Estimates, from a fitted model

Each compound, then its ML-estimated zero-frequency dielectric constant
Cs3Se2S7Br = 7.2
Ba2CoMn2O7 = 14.8
MnSn3As2F24 = 4.73
LiSbZnO4 (P4_322) = 10.2
NaYb2AuF10 = 6.8
Sr4GdB3O10 = 10.7
Rb5SnAs3 = 10.5
La1.65Y0.35O3 = 18.4